| crystal | functional | remark | effective work function of the metal on the dielectric [eV] |
|---|---|---|---|
| a-Al2O3–MgSi interface | ML-DFT-r2SCAN | a learned potential made the glass; this method failed a lab check | 3.40 |
| Cu3La on amorphous HfO2 with 2 O/nm² between them | ML-DFT-r2SCAN | a learned potential made the glass; this method failed a lab check | 3.53 |